# ML estimates for real and hypothetical materials

Task: estimate the ML-r²SCAN with HSE06's shift result for amorphous Si51Hf49 oxynitride with 50% N (remark: a learned potential made the glass; this method failed a lab check).
Answer: predicted Tauc band gap 3.87 eV

Task: estimate the ML-r2SCAN result for K on InAlAs2(001).
Answer: interfacial energy -0.29 J/m2